Please note that all values here are machine-learned estimates of the indicated method's results, not actual calculations or measurements. Some random noise has been added.

The predicted relaxed separation energy per unit area for a layer of Al(001) on a substrate of polar orthorhombic hafnia-type ZrO₂(100) with phosphorus at a dose of 6.8e14 cm^-2 sandwiched between them (remark: this method failed a lab check: a work of adhesion's change between two substrates), using ML-predicted r2SCAN+rVV10, is about 0.49 J/m².
ML-predicted HSE06 pairing energy for neutral defects (positive if bound) for bromine on a lattice site neighboring chlorine on a lattice site in cubic diamond (carbon): 2.2 eV.
At the ML-predicted HSE06 level, the binding energy E$_b$ (isolated defects minus complex) for neutral defects for the Mo$_\text{i}$-Cl$_\text{i}$ complex in zinc-blende ZnS is 3.0 eV.
Q: What is the ML-predicted r²SCAN interface segregation energy (referenced to the dopant inside the semiconductor, negative if the best interface site attracts it) for the Ti₃Rh₅/Si(111) heterointerface hosting a single copper interstitial (remark: an idealized interface)? A: about -0.9 eV.
